Machine-learning estimates (not first-principles results)

ML-r2SCAN+rVV10 predicts that the trigonal Ge1 Ni1 O6 Te1(2-1-12) surface in P312 has an E_vac − E_VBM of 7.2 eV. ML-r²SCAN gives the monoclinic Al1 Nb2 O8 Yb1(0 0 1) surface in C2/m an E_vac − E_VBM of 7.4 eV. ML-r²SCAN predicts that the tetragonal Hg1 K2 Se4 Sn1(1 0 0) surface in I-42m has an E_vac − E_VBM of 6.0 eV. ML-r²SCAN gives the (10-17) surface of FrYSe2 in R-3m an E_vac − E_VBM of 4.2 eV. ML-r2SCAN+rVV10 gives the (010) surface of C6H2N6O2 in P21/c an E_vac − E_VBM of 6.9 eV. ML-r²SCAN gives the monoclinic N6 Sr5 Ti2(0 0 1) surface in C2/c an E_vac − E_VBM of 2.4 eV. ML-r2SCAN+rVV10 predicts that the tetragonal Cu1 Ga1 Se4 Zn2(1 0 1) surface in I-42m has an E_vac − E_VBM of 5.3 eV. ML-r2SCAN+rVV10 predicts that the hexagonal Na4 O12 Zr5(0001) surface in P6₃/mmc has an E_vac − E_VBM of 4.4 eV.